Predictions of a model fitted to DFT for real and hypothetical materials (not calculations):

We ran ML-r²SCAN on Ru2Cu (Pnma) and found that its g(EF) is 0.79 per eV per atom.
When Mn4BiAs2 (P63/mmc) is calculated with ML-r²SCAN, the g(EF) is 0.351 per eV per atom.
We ran ML-r²SCAN+rVV10 on YSc2S4 (Cmcm) and found that its g(EF) is 0.314 per eV per atom.
When Pd5BaSi3 (Cmcm) is calculated with ML-r²SCAN, the g(EF) is 0.367 per eV per atom.
We ran ML-r²SCAN on AuGeBi (C2) and found that its g(EF) is 0.095 per eV per atom.
When RhCr3 (Pmc21) is calculated with ML-r²SCAN, the g(EF) is 0.73 per eV per atom.
We ran ML-r²SCAN+rVV10 on ZnLa (R-3m) and found that its g(EF) is 0.78 per eV per atom.
When Sr2In2Bi3 (C2/m) is calculated with ML-r²SCAN+rVV10, the g(EF) is 0.155 per eV per atom.
We ran ML-r²SCAN on Y2CuPt4Si3 (P-4m2) and found that its g(EF) is 0.457 per eV per atom.
We ran ML-r²SCAN on ordered ThGaGe0.5Si0.5 (Amm2) and found that its g(EF) is 0.358 per eV per atom.
We ran ML-r²SCAN on RhPtSnTi7C3 (R3m) and found that its g(EF) is 0.521 per eV per atom.
When Rh2AgCuCa7 (Immm) is calculated with ML-r²SCAN, the g(EF) is 0.488 per eV per atom.
We ran ML-r²SCAN on Ga3Pt4ZrBa2 (P-4m2) and found that its g(EF) is 0.629 per eV per atom.
We ran ML-r²SCAN on Mg5Ni2Sr (Immm) and found that its g(EF) is 0.575 per eV per atom.
When RuY3Ca (P63/mmc) is calculated with ML-r²SCAN, the g(EF) is 0.72 per eV per atom.
We ran ML-r²SCAN on Pt2CoZn (Cmmm) and found that its g(EF) is 0.444 per eV per atom.
When Rh9Ru3CoIn6Y3 (Fmmm) is calculated with ML-r²SCAN, the g(EF) is 0.592 per eV per atom.
When Nb2K2O5 (P42/mmc) is calculated with ML-r²SCAN+U, the g(EF) is 0.217 per eV per atom.
We ran ML-r²SCAN on Sr2CoGe2 (Pbcn) and found that its g(EF) is 0.398 per eV per atom.
When AuBa2 (Pbca) is calculated with ML-r²SCAN, the g(EF) is 0.92 per eV per atom.
When ordered CaBe2Ga0.5Al1.5 (P-4m2) is calculated with ML-r²SCAN, the g(EF) is 0.341 per eV per atom.
When Au2IrCa8 (C2/m) is calculated with ML-r²SCAN, the g(EF) is 0.650 per eV per atom.
We ran ML-r²SCAN on Pt2PdIr2CoTi12 (P4/mcc) and found that its g(EF) is 0.671 per eV per atom.
We ran ML-r²SCAN on Rh3YSi2 (P6/mmm) and found that its g(EF) is 0.239 per eV per atom.
We ran ML-r²SCAN on MgV2Fe3Co15Cu2 (P4/nmm) and found that its g(EF) is 0.684 per eV per atom.
We ran ML-r²SCAN on Ag2PtTl6 (P21/c) and found that its g(EF) is 0.368 per eV per atom.
We ran ML-r²SCAN on Ru2Ta (Cmmm) and found that its g(EF) is 0.94 per eV per atom.
We ran ML-r²SCAN on Al4Zn2La3 (C2/m) and found that its g(EF) is 0.575 per eV per atom.
When Co6HfBa3H9 (P4/nmm) is calculated with ML-r²SCAN, the g(EF) is 0.268 per eV per atom.
When Al4InAg8 (Amm2) is calculated with ML-r²SCAN, the g(EF) is 0.254 per eV per atom.
We ran ML-r²SCAN on Ca8Zr4In15As6 (Ama2) and found that its g(EF) is 0.281 per eV per atom.
When Y4TiIn2Sb2W8 (P4/mmm) is calculated with ML-r²SCAN, the g(EF) is 0.579 per eV per atom.